However they are worded, all statements below give machine-learned estimates of the named method's results, not calculations or measurements. Some random noise has been added.

Property: work of separation; system: Sn-terminated 211 MAX-structured Zr2SnC (0001) covered first with hydrogen at 0.12 monolayer coverage and then with Cr (110) (remark: not checked against measurements); ML-estimated r2SCAN value: 2.86 J/m^2.
The ML-estimated HSE06 E_bind (positive if bound) for neutral defects for the Cl–Hf complex (Cl_i–Hf_Si) in Si2N2O (disilicon dinitride oxide) (#36) is 1.6 eV.
Question: For the (Sr_Si + Zn_Ge) complex in zinc blende Si0.5Ge0.5 (F-43m, no. 216, atomically ordered alloy), what is the pairing energy for neutral pair from neutral constituents (energy released on pairing) in ML-estimated HSE06? Answer: 1.92 eV.
For a lithium interstitial paired with a titanium interstitial in diamond cubic silicon, the complex binding energy (positive = bound) for neutral defects expected from ML-estimated HSE06 is about 0.9 eV.
The Eb for neutral pair from neutral constituents (> 0 is attractive) that ML-estimated HSE06 assigns to the Sb_O–H_i pair in bromellite (beryllia) is about 4.1 eV.
The value we adopt for the ML-estimated r2SCAN+rVV10 relaxed adhesion energy (work per area to split the interface, minimized over which surface keeps the impurity) of rutile-structured IrO2 (110) covered first with oxygen at 1/4 monolayer coverage and then with Pd (001) (remark: this method has passed no lab check, and failed one on pairs that react) is 2.4 J/m^2.
ML-estimated HSE06 neutral-interstitial binding energy for the chlorine interstitial bound to a vacancy decorated with one Mg on adjacent substitutional sites in germanium (Ge): 2.9 eV.
The value we adopt for the ML-estimated HSE06 complex binding energy for neutral defects (isolated defects minus complex) of a Ru_{i}-Pt_{i} pair in diamond-cubic germanium (No. 227) is 1.0 eV.
When the NbGe2/Si (111) interface with the ruthenium interstitial (remark: an idealized interface) is treated with ML-estimated r2SCAN, the solute segregation energy (energy with the dopant at its preferred interface site less that with it in the semiconductor) is -2.3 eV.
Note that the ML-estimated HSE06 binding energy of the complex (positive means attraction) for neutral defects for an aluminum interstitial defect paired with substitutional ruthenium on the germanium site in zinc-blende Si0.5Ge0.5 (ordered alloy) is 2.5 eV.
The predicted impurity-modified work of separation for Re (0001) in contact with tugarinovite-structured MoO2 (-101) across an interface containing 13.6 zirconium atoms per square nanometre (remark: this method has passed no lab check, and failed one on pairs that react), using ML-estimated r2SCAN+rVV10, is about 4.71 J/m^2.
For a system consisting of a Ru–Nb defect pair (Ru(La)–Nb(La)) in hexagonal La2O3, the ML-estimated HSE06 pair binding energy (neutral pair from neutral constituents, positive if bound) is 0.9 eV.
Result for interstitial Ag next to interstitial Li in wurtzite GaN (P63mc), ML-estimated HSE06 level, E_bind for neutral defects (energy cost of separating the pair): 1.5 eV.
